1. Cs3La3Y5NpTe6Se9 (C2/m): ML-r²SCAN+rVV10 shifted to the HSE06 gap energy at which direct absorption first reaches 10 per micrometre 2.93 eV
2. NpTi2CrSi4O17 (P-6m2): ML-r²SCAN+U shifted to the HSE06 gap energy at which direct absorption first reaches 10 per micrometre 3.07 eV